Estimates, from a fitted model

For each compound: ML-estimated lattice thermal conductivity [W/(m K)]; ML-estimated ΔH_f [eV per atom]; ML-estimated bulk modulus [GPa]; ML-estimated hardness [GPa]
ZrSrBi = 2.7 -0.69 49 2.32
Ta0.6885La0.1215CoSb [F-43m] = 2.6 -0.39 140 7.9
Rb0.5Nb1.5GaSb2 = 2.0 -0.41 53 4.25
IrAu2S2 = 9 -0.19 100 2.48
Ca5Ga2Pt6 = 2.3 -0.90 100 4.97
TmSi2Ag2 = 4.6 -0.39 100 3.64
CeGa3 = 4.1 -0.59 80 3.08
Sr0.846Ba0.094Fe4Sb12.08 = 1.7 -0.20 90 4.33
LiLaGeS4 = 1.4 -1.48 42 2.74
As2TeNi = 4.5 -0.21 67 3.82
As2Pt0.99Rh0.01 = 19 -0.61 210 10.9
Ag0.91InZn0.09Se2 = 0.41 -0.47 46 1.39
Zn2YbBi2 = 2.2 -0.41 46 1.70
As2Mg2Yb = 4.0 -1.07 55 5.2
AlNbMo2 = 22 -0.27 220 8.4
Ca(BeSb)2 = 7.5 -0.43 57 4.23
LaMgSb = 3.5 -0.86 53 2.98
Ni4Bi4.43Si7.57 = 6.3 -0.12 90 5.2
Rb3Ni2S4 = 1.7 -0.95 22 1.62
Bi1.65Sb0.35Te3 = 1.0 -0.15 37 0.83
Nb2O11Tl4 = 2.6 -1.65 140 4.87
CuGa0.9In0.1S2 = 6.9 -0.73 90 4.11
ordered ZnTe0.5Se0.5 = 10 -0.72 59 1.31
NbAlRh = 9 -0.67 200 8.5
NaBaAs = 1.4 -0.99 34 2.48
Ca5B2Sb6 = 1.6 -0.68 43 2.93
SrSb2Cd = 0.8 -0.64 41 1.61
Ca3GaSb3 = 1.3 -0.92 41 2.79
RbK2P = 0.61 -0.38 18 0.74
Sr5Hf2Ru6 = 3.7 -0.12 62 3.27
RbErHgTe3 = 0.56 -1.07 23 1.09
Ge0.12Sb2RuTe0.88 = 1.3 -0.28 79 3.48